# Values estimated by a neural network for known or invented materials

ML-r²SCAN run on TaBiO4 [Pnna] finished: elastic stiffness C11 = 191 GPa
ML-r²SCAN run on Yb₂ZnC [R3m] finished: intensity reflection coefficient at 650 nm = 51.0 %
ML-r²SCAN run on Ga₂Co₁₅Si₃Ru₁₀ [C2/m] finished: magnetization M = 1.135 μB/atom
ML-r²SCAN run on Th₂N₂Te [P-3m1] finished: electron Fröhlich coupling constant = 1.05